| Crystal | Symmetry | Theory | Surface energy γ [J/m^2] |
|---|---|---|---|
| MoMnF$_6$ (01$\bar{1}$) surface | No. 2 | ML-r2SCAN+U | 0.44 |